Rb3MgTiBr9 (P6322), (0001) surface / ML-r2SCAN+rVV10 / ionization potential: 6.37 eV
(0001) Ga₂V₂S₅ surface (P-3m1) / ML-r2SCAN meta-GGA / ionization potential: 4.68 eV
PrNdS3 (Pnma), (100) surface / ML-r2SCAN+rVV10 (remark: 4f levels left out) / ionization potential: 6.17 eV
(001) HfSnTe₃ surface (Pnma) / ML-r2SCAN+rVV10 / ionization potential: 4.87 eV
Tm2In3AsS6 (C2/c), (010) surface / ML-r2SCAN meta-GGA (remark: 4f levels left out) / ionization potential: 5.60 eV
(100) AuCuZrS₃ surface (Cmcm) / ML-r2SCAN+rVV10 / ionization potential: 5.53 eV
(10-1) Cd₇MnAs₁₆Br₃₂ surface (C2/m) / ML-r2SCAN meta-GGA / ionization potential: 5.71 eV
ScGaSiO5 (Pnma), (101) surface / ML-r2SCAN meta-GGA / ionization potential: 7.13 eV